Approximate values: calculated results with some random noise added.

The approximate r2SCAN meta-GGA value of the upper limit of the migration energy for three-dimensional diffusion for Be diffusing interstitially in ZrSiO4 (I41/amd, #141, zircon-type, q=+2) is 2.81 eV.
The approximate HSE06 hybrid DFT impurity energy difference (AlAs bulk minus GaAs bulk) for a substitutional Cd impurity (Al or Ga site) at the AlAs/GaAs(001) interface (1.56×10¹⁴ atoms/cm²) is 0.09 eV.
The predicted impurity-induced band-offset change (Ge minus Si) for Pb substituting for Ge or Si at the Ge/Si(001) heterointerface (0.84×10¹⁴ atoms/cm²), using approximate r2SCAN meta-GGA, is 0.0 eV.
The entry for a Σ27(115) grain boundary in Co with H at interstitial sites 1 and 3 and substitutional Si at the tight site records the approximate r²SCAN (VASP, mesh ang: 45) segregation energy per point defect as about -0.28 eV.
